Estimated by a model fitted to DFT

Compound	Functional	Remark	Work of separation [J m⁻²]
Ag₃AsS₄(010)/CaI₂(0001)	ML-r²SCAN+rVV10	-	0.21
BAsO₄(100)/Ag₂SiS₃(001)	ML-r²SCAN+rVV10	-	0.26
Re(0001) deposited on TaN-terminated Ta₂N(10−11)	ML-r²SCAN+rVV10	this method has passed no lab check, and failed one on pairs that react	3.67
Pm-3m Cu3Au(111) on Pn-3m SiC2N4(111)	ML-r²SCAN+rVV10	this method failed a lab check: work of separation	1.18